Estimates, from a fitted model

Columns: ML-estimated energy gap [eV]; ML-estimated incompressibility [GPa]; ML-estimated highest Raman-active frequency [cm⁻¹]; ML-estimated volume per atom [Å³]
DyGaGeO6, 4.79 147 855 12.20
GeSbO2I, 2.35 29.1 715 23.0
MgAg2GeS4, 2.73 58 409 22.1
MoSbH3O7, 3.69 32.6 2336 11.85
Tb0.2La1.8TeO6, 4.21 124 750 14.58
cadmium mercury selenide Cd0.29Hg0.71Se, 0.49 53 188 28.4
Nd4GaS8, 2.54 73 364 23.0
KBiP2Se8 (space group #9), 1.61 19.2 439 28.3
Li2CdSn3S8, 2.00 54 372 21.4
praseodymium chromium nitride PrCrN3, 1.02 167 846 12.04
tantalum thallium selenide TaTl3Se4, 1.75 22.2 251 30.4
GaAgSi0.03Ge2.97S8, 2.82 32.4 481 22.9
lithium tin arsenide LiSnAs, 0.55 36.6 320 22.4
BaNb1.98Ta0.02P2O11, 3.49 51 1229 14.14
Y0.78Fe0.22CdO2Cl (space group #139), 2.69 90 621 16.23
Be0.75Zn0.25Al2O4, 7.98 228 915 8.60